# Properties predicted by machine learning for possibly hypothetical materials (not simulated directly)

| Compound | Symmetry | Method | Density [g/cm³] |
|---|---|---|---|
| FeTe8Pd3Se4 | P2/m, monoclinic | ML-r²SCAN+rVV10 | 7.17 |
| InSnTe2Br | P21/m, monoclinic | ML-r²SCAN+rVV10 | 5.50 |
| Ba2AlVN4 | Cmc21, orthorhombic | ML-DFT (r2SCAN) | 5.18 |
| Mg(VO)2(CO4)2 | C2/m, monoclinic | ML-r²SCAN+U | 3.07 |
| La4Ce2SeS | Imma, orthorhombic | ML-r²SCAN+rVV10 | 6.18 |
| Na2VZn4AgTeS9 | P-1 | ML-DFT (r2SCAN) | 3.67 |
| Cs2Pt(SO4)2 | P-1, triclinic | ML-DFT (r2SCAN) | 4.33 |
| Cs2CaPdF6 | Fm-3m, cubic | ML-DFT (r2SCAN) | 4.93 |